Estimated by a model fitted to DFT

Formula; Theory; Remark; Result
I4/mmm NbGa3(001) on P4/mmm TiAl(110); ML-estimated r2SCAN+rVV10; -; work of separation per unit area 3.05 J m-2
hexagonal Ru(101̄1)/orthorhombic Sr₂Ge(100); ML-estimated r2SCAN+rVV10; this method failed a lab check: work of separation; work of separation per unit area 1.93 J m-2
cubic Li(111)/cubic ScSb(100); ML-estimated r2SCAN+rVV10; -; work of separation per unit area 1.3 J m-2
Mg(0001) coating on RhSi(110) (FeSi structure); ML-estimated r2SCAN+rVV10; this method has passed no lab check, and failed one on pairs that react; interface separation energy 2.01 J m-2
orthorhombic FeAs₂(101)/cubic NaCl(100); ML-estimated r2SCAN+rVV10; -; work of separation per unit area 0.3 J m-2
cubic AlP(110)/tetragonal ZnSnP₂(110); ML-estimated r2SCAN+rVV10; -; work of separation per unit area 2.07 J m-2
Im-3m Ta(100) on I4/mcm Mo5Ge3(100); ML-estimated r2SCAN+rVV10; -; work of separation per unit area 3.34 J m-2
Fm-3m Ac(111) on Fm-3m Al(111); ML-estimated r2SCAN+rVV10; -; work of separation per unit area 1.98 J m-2
P-6m2 ZrTe(10-11) on P4/mbm Nb3Si2(100); ML-estimated r2SCAN+rVV10; -; work of separation per unit area 2.93 J m-2
Sn(100) coating on PtCoO₂(011̄2) (delafossite structure); ML-estimated r2SCAN+rVV10; this method has passed no lab check, and failed one on pairs that react; interface separation energy 1.49 J m-2
cubic ErMg(111)/tetragonal IrO₂(110); ML-estimated r2SCAN+rVV10; -; work of separation per unit area 5.3 J m-2
orthorhombic Sr₂SnS₄(100)/orthorhombic Sr₂GeSe₄(100); ML-estimated r2SCAN+rVV10; -; work of separation per unit area 1.13 J m-2
trigonal SiO₂(011̄1)/cubic LuN(100); ML-estimated r2SCAN+rVV10; -; work of separation per unit area 2 J m-2
tetragonal TiSb₂(110)/cubic LaPt₂(111); ML-estimated r2SCAN+rVV10; -; work of separation per unit area 2.9 J m-2
cubic BP(110)/rhombohedral CaSnO₃(101̄4); ML-estimated r2SCAN+rVV10; -; work of separation per unit area 1.97 J m-2
I-4 Zr3Te(101) on Fm-3m Pt(110); ML-estimated r2SCAN+rVV10; -; work of separation per unit area 5.06 J m-2
hexagonal K₃P(101̄0)/orthorhombic FeP₂(010); ML-estimated r2SCAN+rVV10; -; work of separation per unit area 0.7 J m-2
orthorhombic NdRhO₃(100)/monoclinic AlNbO₄(110); ML-estimated r2SCAN+rVV10; -; work of separation per unit area 1.66 J m-2
P6/mmm HfB2(11-20) on I4/mcm TlInSe2(100); ML-estimated r2SCAN+rVV10; this method failed a lab check: work of separation; work of separation per unit area 1.45 J m-2
cubic LaSb(100)/cubic SrS(100); ML-estimated r2SCAN+rVV10; this method failed a lab check: work of separation; work of separation per unit area 0.39 J m-2
P63/mmc Hf(10-10) on P21/m Ta2Se3(10-1); ML-estimated r2SCAN+rVV10; -; work of separation per unit area 2.04 J m-2
Fm-3m Th(110) on R-3 Pd20Te7(11-20); ML-estimated r2SCAN+rVV10; -; work of separation per unit area 3.71 J m-2
tetragonal Ba₂ZrS₄(001)/cubic In₂O₃(100); ML-estimated r2SCAN+rVV10; -; work of separation per unit area 1.41 J m-2
orthorhombic NiB(110)/cubic ZnSe(100); ML-estimated r2SCAN+rVV10; this method failed a lab check: work of separation; work of separation per unit area 1.42 J m-2
orthorhombic IrGe(001)/hexagonal BaNiO₃(101̄0); ML-estimated r2SCAN+rVV10; this method failed a lab check: work of separation; work of separation per unit area 1.29 J m-2
P21/m ZrTe3(001) on P63/mcm Sc5Ge3(10-10); ML-estimated r2SCAN+rVV10; -; work of separation per unit area 2.02 J m-2
Pm-3m ScPt(111) on I4/mmm Pa(110); ML-estimated r2SCAN+rVV10; -; work of separation per unit area 3.65 J m-2
hexagonal LaSeF(101̄2)/tetragonal BaTiO₃(110); ML-estimated r2SCAN+rVV10; -; work of separation per unit area 1.49 J m-2
tetragonal Mo₅Ge₃(110)/hexagonal BaAg₅(0001); ML-estimated r2SCAN+rVV10; -; work of separation per unit area 2.18 J m-2
tetragonal WSi₂(001)/tetragonal V₈N(100); ML-estimated r2SCAN+rVV10; -; work of separation per unit area 4.99 J m-2
Ir(111) on NbB(010) (CrB structure); ML-estimated r2SCAN+rVV10; this method has passed no lab check, and failed one on pairs that react; interface separation energy 5.48 J m-2
Ni(001) on Li3PO4(110) (lithiophosphate structure); ML-estimated r2SCAN+rVV10; this method failed a lab check: a work of adhesion's change between two substrates; interface separation energy 0.72 J m-2